Surrogate-model predictions

formula	symmetry	case	method	remark	result
ZrO2	P21/c	Fe migration by the vacancy mechanism, monoclinic, on Zr's site, paired with a vacancy of Zr, charge -5	surrogate r2SCAN	-	migration barrier 2.4 eV
zinc blende ZnS	No. 216	complex formed by a substitutional Cl impurity at the S site and a substitutional In impurity at the Zn site (Cl_S–In_Zn)	ML-estimated HSE06	shallow levels aren't counted	E(+2/+1) - E_VBM 2.47 eV
molybdenite (molybdenum disulfide)	No. 194	complex formed by a substitutional F impurity at the S site and K in an interstitial position (F_S–Kᵢ)	ML-predicted HSE06	shallow levels aren't counted	E(+1/0) - E_VBM 0.78 eV
wurtzite GaN	P63mc	Cd on Ga's site next to interstitial Cu	ML-HSE06	-	pairing energy for p-type limit, EF = Ev (positive if bound) 0.84 eV
C	Fd-3m	Fe migration by the interstitial mechanism, diamond-cubic, charge 0	ML-estimated r2SCAN	-	migration barrier 1.88 eV
wurtzite aluminum nitride	-	complex formed by Mn in an interstitial position and interstitial N (Mnᵢ–Nᵢ)	estimated HSE06	-	pairing energy for (Mnᵢ–Nᵢ)× from Mnᵢ• + Nᵢ′ (positive if bound) 2.26 eV
diamond cubic Si	Fd-3m	interstitial Mn next to interstitial N	ML-estimated HSE06	shallow levels aren't counted	E(+1/0) - E_VBM 0.6 eV
theta-alumina	-	complex formed by a substitutional Re impurity at the Al site and H in an interstitial position (Re_Al–Hᵢ)	ML-estimated HSE06	-	pairing energy for (Re_Al–Hᵢ)× from Re_Al• + Hᵢ′ (positive if bound) 1.77 eV
4H-silicon carbide	-	complex formed by a substitutional F impurity at the C site and a substitutional O impurity at the C site (F_C–O_C)	ML-predicted HSE06	-	pairing energy for (F_C–O_C)••••• from F_C••• + O_C•• (positive if bound) -1.98 eV
monoclinic hafnium oxide	-	complex formed by a substitutional C impurity at the O site and a substitutional Re impurity at the Hf site (C_O–Re_Hf)	ML-predicted HSE06	shallow levels aren't counted	E(+6/+5) - E_VBM 1.67 eV
β-Ga2O3	C2/m	Ge on Ga's site next to interstitial Ga	ML-predicted HSE06	-	pairing energy for (Ge_Ga–Gaᵢ)•• from Ge_Ga• + Gaᵢ• (positive if bound) -0.15 eV
bixbyite indium oxide	-	complex formed by a substitutional Ba impurity at the In site and a substitutional Zn impurity at the In site (Ba_In–Zn_In)	ML-HSE06	-	pairing energy for (Ba_In–Zn_In)• from Ba_In× + Zn_In• (positive if bound) 1.2 eV